ReCo$_{5}$ (#59) / ML-r2SCAN meta-GGA / predicted VBM–CBM gap: 0.00 eV
AlTl$_{2}$Zn$_{2}$Ni$_{18}$Sn (#25) / ML-r2SCAN meta-GGA / formation energy per atom: -0.04 eV/atom